Surrogate-model predictions

At the estimated r²SCAN+rVV10 level, a VFeSb(110)/InGaP₂(100) [zincblende (110)] stack shows an interface separation energy of 2.71 J/m^2. At the estimated r²SCAN+rVV10 level, a NiSb(10-10)/Ba₃SiO₅(112) stack (remark: this method failed a lab check: work of separation) shows an interface separation energy of 0.59 J/m^2. According to estimated r²SCAN+rVV10, a PaIr₃(110)/AgInS₂(110) stack (remark: this method failed a lab check: work of separation) has an interface separation energy of 2.53 J/m^2. At the estimated r²SCAN+rVV10 level, a TaB₂(10-12)/Pt₂Ge(10-10) stack shows an interface separation energy of 3.88 J/m^2. According to estimated r²SCAN+rVV10, I-43d Cu15Si4(100) on Pnma SrCaGe(100) (remark: this method failed a lab check: work of separation) has an interface separation energy of 1.69 J/m^2. According to estimated r²SCAN+rVV10, I4/mmm Y2BiO2(001) on Pnma YScO3(100) (remark: this method failed a lab check: work of separation) has an interface separation energy of 1.7 J/m^2. According to estimated r²SCAN+rVV10, C2/m CuAl(001) on Pm-3m KMgF3(100) (remark: this method failed a lab check: work of separation) has an interface separation energy of 0.75 J/m^2. According to estimated r²SCAN+rVV10, the N-terminated Ta₂N(−12−11)/Ba(110) interface (remark: this method has passed no lab check, and failed one on pairs that react) has a work of interfacial separation per unit area of 1.75 J/m^2. According to estimated r²SCAN+rVV10, a tetragonal YSi₂(103)/AlP(110) stack (remark: this method failed a lab check: work of separation) has an interface separation energy of 0.95 J/m^2. According to estimated r²SCAN+rVV10, a LaRu₂(111)/hexagonal Co(10-11) stack has an interface separation energy of 3.18 J/m^2. At the estimated r²SCAN+rVV10 level, a Ti₅Si₄(001)/RbH(100) stack (remark: this method failed a lab check: work of separation) shows an interface separation energy of 1.08 J/m^2. According to estimated r²SCAN+rVV10, a ZrGe(110)/TiW(110) [bcc (110)] stack has an interface separation energy of 3.35 J/m^2. According to estimated r²SCAN+rVV10, I4/m Nb4N5(100) on P63/mmc Ti2GaN(0001) has an interface separation energy of 4.73 J/m^2. According to estimated r²SCAN+rVV10, an Y₂C₃(110)/ScAl₃(110) stack has an interface separation energy of 2.36 J/m^2. According to estimated r²SCAN+rVV10, a MgCu₂(110)/LaH₂(111) stack has an interface separation energy of 1.98 J/m^2. At the estimated r²SCAN+rVV10 level, a PbSe(110)/Na₃OCl(100) stack shows an interface separation energy of 0.63 J/m^2. At the estimated r²SCAN+rVV10 level, a LuPd(110)/SnS(100) stack (remark: this method failed a lab check: work of separation) shows an interface separation energy of 1.4 J/m^2. At the estimated r²SCAN+rVV10 level, a KI(100)/ferroelectric orthorhombic ZrO₂(100) stack shows an interface separation energy of 0.46 J/m^2. At the estimated r²SCAN+rVV10 level, a CoB(001)/YRh₂(110) stack shows an interface separation energy of 4.01 J/m^2. At the estimated r²SCAN+rVV10 level, a LaZn(110)/Pt₃Ge₂(100) stack shows an interface separation energy of 3.44 J/m^2. According to estimated r²SCAN+rVV10, a PtGe₂(110)/V(100) stack has an interface separation energy of 3.58 J/m^2. According to estimated r²SCAN+rVV10, an OsAl₂(101)/hexagonal MoS₂(0001) stack has an interface separation energy of 0.88 J/m^2. According to estimated r²SCAN+rVV10, a CdSiAs₂(101)/MnO(100) stack has an interface separation energy of 0.53 J/m^2. At the estimated r²SCAN+rVV10 level, P4/mbm Hf3Ge2(110) on R-3m PdCoO2(0001) shows an interface separation energy of 5.44 J/m^2.